Machine-learning estimates, not calculations

Q: What does ML-predicted r²SCAN+rVV10 give for an YGe₃(010)/VRh₃(111) stack?
A: The work of separation is 4.09 J/m².

Q: What does ML-predicted r²SCAN+rVV10 give for an AlAs(110)/HfGeTe₄(010) stack?
A: The work of separation is 0.35 J/m².

Task: estimate the ML-predicted r²SCAN+rVV10 result for a monoclinic MoO₂(100)/MnGa(001) stack.
Answer: work of separation 2.51 J/m²

Q: What does ML-predicted r²SCAN+rVV10 give for a Cd(0001)/KDyS₂(101̄4) stack (remark: this method failed a lab check: work of separation)?
A: The work of separation is 0.56 J/m².

Q: What does ML-predicted r²SCAN+rVV10 give for Pm-3m HfIr3(110) on Fd-3m C(100) (remark: this method failed a lab check: work of separation)?
A: The work of separation is 5.02 J/m².

Task: estimate the ML-predicted r²SCAN+rVV10 result for a LaGa₂(0001)/B(101̄1) stack (remark: this method failed a lab check: work of separation).
Answer: work of separation 3.07 J/m²

Q: What does ML-predicted r²SCAN+rVV10 give for a Nb₂GaC(0001)/AgScO₂(011̄2) stack (remark: this method failed a lab check: work of separation)?
A: The work of separation is 2.75 J/m².

Q: What does ML-predicted r²SCAN+rVV10 give for a Zr₂Ni(101)/hexagonal Co(0001) stack?
A: The work of separation is 3.99 J/m².

Q: What does ML-predicted r²SCAN+rVV10 give for a Cr₃C₂(100)/NaCl(100) stack (remark: this method failed a lab check: work of separation)?
A: The work of separation is 0.61 J/m².

Q: What does ML-predicted r²SCAN+rVV10 give for a CaF₂(110)/AuBr(001) stack?
A: The work of separation is 0.2 J/m².

Task: estimate the ML-predicted r²SCAN+rVV10 result for P42/nmc Nb4O5(100) on I-43d Cu15Si4(110).
Answer: work of separation 3.45 J/m²

Q: What does ML-predicted r²SCAN+rVV10 give for Al3Sc(111) on NbN(001) (rock salt structure) (remark: this method has passed no lab check, and failed one on pairs that react)?
A: The work of separation is 1.78 J/m².

Q: What does ML-predicted r²SCAN+rVV10 give for a ThTe(110)/LaN(100) stack (remark: this method failed a lab check: work of separation)?
A: The work of separation is 1.68 J/m².

Task: estimate the ML-predicted r²SCAN+rVV10 result for a Ba₂ZrO₄(001)/Ba₂ZnAs₂(010) stack.
Answer: work of separation 0.51 J/m²

Task: estimate the ML-predicted r²SCAN+rVV10 result for I4/mcm Ta5Si3(110) on I4/mcm Mo5Si3(110).
Answer: work of separation 5.68 J/m²

Task: estimate the ML-predicted r²SCAN+rVV10 result for a ZrN(100)/PdGe(011) stack.
Answer: work of separation 1.8 J/m²